Ga₂GeSe₂ in P3m1; ML-r2SCAN+rVV10; estimated band-gap energy 0.85 eV
In₄Zn₄SbAs₃Se₄ in Pc; ML-r²SCAN; estimated band-gap energy 0.70 eV
IrTi₂LaO₈ in Cmmm; ML-r²SCAN; estimated band-gap energy 0.34 eV
Sr₄LiB₃N₆ in Im3̄m; ML-r²SCAN; estimated band-gap energy 2.71 eV
CoO3 in Pnnm; ML-r2SCAN+rVV10; estimated band-gap energy 0.00 eV
Cu₃CrNb₂ in R3̄m; ML-r²SCAN; estimated band-gap energy 0.00 eV
ordered MgSe₀.₈₁₂₅S₀.₁₈₇₅ in P6₃/mmc; ML-r²SCAN; estimated band-gap energy 2.86 eV
PtNi₅Co₂ in Pbam; ML-r²SCAN; estimated band-gap energy 0.00 eV
Ca₂SrGe in P4/mmm; ML-r²SCAN; estimated band-gap energy 0.00 eV
Al₂Au₆Mn in C2/m; ML-r²SCAN; estimated band-gap energy 0.00 eV
Y2NbB6 in P-421m; ML-r²SCAN; estimated band-gap energy 0.00 eV
Cs₂TiSnW₂O₁₆P₂ in Pm; ML-r²SCAN; estimated band-gap energy 3.29 eV